Surrogate-model predictions

Compound  Space group  System  Method  Remark  Result
corundum (Al2O3)  -  F(i)–C(O) pair  estimated HSE06  -  binding energy of the complex ((C(O)-F(i)) (q = 0) from C(O) (q = +1) + F(i) (q = -1), energy cost of separating the pair) 2.27 eV
3C-SiC  F-43m  interstitial N diffusion, 3+ charge state  surrogate HSE06  -  migration barrier 2.9 eV
Hf1 O4 Zr1  Pc  N(i)–C(O) pair, an ordered alloy  ML-estimated HSE06  shallow levels aren't counted  transition level (+5/+3) above Ev 2.36 eV
Si  Fd-3m  C migration by the interstitial mechanism, diamond-cubic, charge -2  ML-predicted r2SCAN  -  migration barrier 0.62 eV
rutile SnO2  -  Nb(Sn)–Cu(Sn) pair  ML-estimated HSE06  -  binding energy of the complex ((Cu(Sn)-Nb(Sn)) (q = +1) from Cu(Sn) (q = 0) + Nb(Sn) (q = +1), energy cost of separating the pair) 0.56 eV
monoclinic HfO2  P21/c  Sr on Hf's site next to interstitial K  ML-predicted HSE06  -  binding energy of the complex ((Sr(Hf)-K(i)) (q = +1) from Sr(Hf) (q = 0) + K(i) (q = +1), energy cost of separating the pair) 0.43 eV
baddeleyite (ZrO2)  -  C(i)–Be(i) pair  estimated HSE06  shallow levels aren't counted  transition level (+6/+2) above Ev 2.42 eV
A-La2O3  -  Si(O)–C(O) pair  surrogate HSE06  shallow levels aren't counted  double acceptor level (-1/-2) above Ev 3.91 eV
β-Ga2O3  C2/m  Ga(i)–F(O) pair  ML-HSE06  -  binding energy of the complex (Fermi energy at mid-gap, energy cost of separating the pair) -1.16 eV
C  Fd-3m  B on C's site next to Hf on C's site  estimated HSE06  shallow levels aren't counted  acceptor level (0/-1) above Ev 3.15 eV
hexagonal BN  -  Be(B)–Ag(B) pair  estimated HSE06  -  binding energy of the complex ((Ag(B)-Be(B)) (q = -1) from Ag(B) (q = 0) + Be(B) (q = -1), energy cost of separating the pair) 0.88 eV
2H-WSe2  -  V(Se)–Ca(W) pair  estimated HSE06  shallow levels aren't counted  triple acceptor level (-2/-3) above Ev 1.06 eV
zinc-blende GaAs  F-43m  In on Ga's site next to interstitial Be  ML-predicted HSE06  shallow levels aren't counted  transition level (+2/0) above Ev 1.02 eV
beta-Si3N4  P6_3/m  C(Si)–C(Si) pair  estimated HSE06  shallow levels aren't counted  donor level (+1/0) below Ec 4.46 eV
zinc-blende InP  F-43m  interstitial Co next to interstitial N  ML-predicted HSE06  -  binding energy of the complex ((Co(i)-N(i)) (q = +2) from Co(i) (q = +1) + N(i) (q = +1), energy cost of separating the pair) 0.37 eV
Ga1 N1  -  Mn(Ga)–Br(N) pair  ML-predicted HSE06  -  binding energy of the complex (Fermi energy at the valence band edge, energy cost of separating the pair) -0.63 eV
bcc Ta  Im-3m  migration of the B(Ta)–V(Ta) pair  ML-r2SCAN  -  migration barrier 1.19 eV
quartz (SiO2)  P3_221  Cu(i)–Na(Si) pair  ML-HSE06  -  binding energy of the complex ((Na(Si)-Cu(i)) (q = +1) from Na(Si) (q = 0) + Cu(i) (q = +1), energy cost of separating the pair) 3.31 eV
bixbyite In2O3  Ia-3  N on O's site next to interstitial Cr  ML-predicted HSE06  shallow levels aren't counted  transition level (+6/+5) above Ev 0.24 eV
tungstenite (WS2)  P6_3/mmc  V(W)–I(S) pair  surrogate HSE06  -  binding energy of the complex (Fermi energy at the valence band edge, energy cost of separating the pair) 1.22 eV
rhombohedral LaAlO3  R-3c  interstitial In diffusion, 3+ charge state  surrogate r2SCAN  -  migration barrier 1.29 eV
CuAu-type InGaAs2  -  V(In)–Zr(In) pair, an ordered alloy  ML-estimated HSE06  -  binding energy of the complex ((Zr(In)-V(In)) (q = 0) from Zr(In) (q = +1) + V(In) (q = -1), energy cost of separating the pair) 0.42 eV
zinc blende SiGe  -  Ni(i)–Ga(Si) pair, an ordered alloy  ML-estimated HSE06  -  binding energy of the complex (neutral pair from neutral constituents, energy cost of separating the pair) 0.56 eV
O1 Zn1  -  Re(Zn)–Ba(Zn) pair  ML-predicted HSE06  shallow levels aren't counted  triple donor level (+3/+2) above Ev 1.14 eV